# Estimates from a network trained on simulations for known or invented materials

ML-r²SCAN gives Sr$_{3}$Au$_{4}$Sn$_{4}$ (Immm) an abs. cross section per particle volume (small sphere in water, 400–700 nm) of 24 μm²/μm³. ML-r²SCAN predicts that Mo$_{2}$CoB$_{2}$ (Immm) has an abs. cross section per particle volume (small sphere in water, 400–700 nm) of 11 μm²/μm³. ML-r²SCAN predicts that CuMnGe (P-62m) has an abs. cross section per particle volume (small sphere in water, 400–700 nm) of 14 μm²/μm³. ML-r²SCAN+rVV10 gives VGa2Sb3As (R-3m) an abs. cross section per particle volume (small sphere in water, 400–700 nm) of 9 μm²/μm³. ML-r²SCAN predicts that Re$_{16}$TeAs$_{4}$P$_{8}$Se$_{3}$ (I23) has an abs. cross section per particle volume (small sphere in water, 400–700 nm) of 8.5 μm²/μm³. ML-r²SCAN gives TbCuAl (P-62m) an abs. cross section per particle volume (small sphere in water, 400–700 nm) of 16 μm²/μm³. ML-r²SCAN gives GdCu$_{4}$Au (F-43m) an abs. cross section per particle volume (small sphere in water, 400–700 nm) of 16 μm²/μm³. ML-r²SCAN predicts that Y$_{2}$N (Cmcm) has an abs. cross section per particle volume (small sphere in water, 400–700 nm) of 25 μm²/μm³. ML-r²SCAN gives Mg$_{3}$TiCu$_{2}$ (P-3m1) an abs. cross section per particle volume (small sphere in water, 400–700 nm) of 17 μm²/μm³. ML-r²SCAN predicts that Rh$_{2}$ZnP$_{2}$ (I4/mmm) has an abs. cross section per particle volume (small sphere in water, 400–700 nm) of 14 μm²/μm³. ML-r²SCAN predicts that Sb$_{6}$As$_{3}$P$_{2}$S (C2/m) has an abs. cross section per particle volume (small sphere in water, 400–700 nm) of 6.9 μm²/μm³. ML-r²SCAN predicts that HfCo$_{4}$Ni (F-43m) has an abs. cross section per particle volume (small sphere in water, 400–700 nm) of 14 μm²/μm³. ML-r²SCAN gives YAgAl$_{3}$ (I-4m2) an abs. cross section per particle volume (small sphere in water, 400–700 nm) of 12 μm²/μm³. ML-r²SCAN predicts that Sc$_{5}$Te$_{3}$AsP$_{2}$ (R3m) has an abs. cross section per particle volume (small sphere in water, 400–700 nm) of 12 μm²/μm³. ML-r²SCAN gives ZrNiAu$_{6}$ (C2/m) an abs. cross section per particle volume (small sphere in water, 400–700 nm) of 14 μm²/μm³. ML-r²SCAN gives La$_{3}$Ce$_{4}$Y$_{3}$InBi (Cmmm) an abs. cross section per particle volume (small sphere in water, 400–700 nm) of 18 μm²/μm³. ML-r²SCAN gives Cu$_{2}$TeS (R3m) an abs. cross section per particle volume (small sphere in water, 400–700 nm) of 49 μm²/μm³. ML-r²SCAN gives Rh$_{3}$Cu$_{2}$In$_{9}$ (Immm) an abs. cross section per particle volume (small sphere in water, 400–700 nm) of 15 μm²/μm³. ML-r²SCAN predicts that Ca$_{2}$Ag$_{3}$Ge$_{4}$Si (P-4m2) has an abs. cross section per particle volume (small sphere in water, 400–700 nm) of 15 μm²/μm³. ML-r²SCAN+rVV10 predicts that Nb2Se3Rh (P3m1) has an abs. cross section per particle volume (small sphere in water, 400–700 nm) of 10 μm²/μm³. ML-r²SCAN predicts that Ca$_{9}$YHfIn$_{10}$Ge$_{6}$Rh$_{3}$ (P-62m) has an abs. cross section per particle volume (small sphere in water, 400–700 nm) of 14 μm²/μm³. ML-r²SCAN gives Co$_{5}$Ni (Cmmm) an abs. cross section per particle volume (small sphere in water, 400–700 nm) of 14 μm²/μm³. ML-r²SCAN gives Ti25SnBiP12 (I4mm) an abs. cross section per particle volume (small sphere in water, 400–700 nm) of 15 μm²/μm³. ML-r²SCAN gives Sc$_{5}$ZnSi$_{4}$Os$_{10}$ (P4/mmm) an abs. cross section per particle volume (small sphere in water, 400–700 nm) of 12 μm²/μm³. ML-r²SCAN predicts that ScMg$_{2}$Ir (Cmcm) has an abs. cross section per particle volume (small sphere in water, 400–700 nm) of 18 μm²/μm³. ML-r²SCAN predicts that Sc$_{6}$Te$_{2}$Se (C2/m) has an abs. cross section per particle volume (small sphere in water, 400–700 nm) of 21 μm²/μm³. ML-r²SCAN gives Pr$_{2}$Al$_{25}$Cu$_{6}$Mo (Cm) an abs. cross section per particle volume (small sphere in water, 400–700 nm) of 9 μm²/μm³. ML-r²SCAN predicts that Ca3Pt4Zn7 (C2/m) has an abs. cross section per particle volume (small sphere in water, 400–700 nm) of 21 μm²/μm³. ML-r²SCAN gives Al$_{2}$InGa (Cmcm) an abs. cross section per particle volume (small sphere in water, 400–700 nm) of 3.0 μm²/μm³. ML-r²SCAN predicts that Ba$_{2}$La$_{3}$Zn$_{15}$Pd$_{60}$ (I2$_{1}$2$_{1}$2$_{1}$) has an abs. cross section per particle volume (small sphere in water, 400–700 nm) of 17 μm²/μm³. ML-r²SCAN gives Bi$_{4}$Sb$_{15}$P$_{5}$ (P-1) an abs. cross section per particle volume (small sphere in water, 400–700 nm) of 8.0 μm²/μm³. ML-r²SCAN predicts that YNiGe (Pnma) has an abs. cross section per particle volume (small sphere in water, 400–700 nm) of 16 μm²/μm³.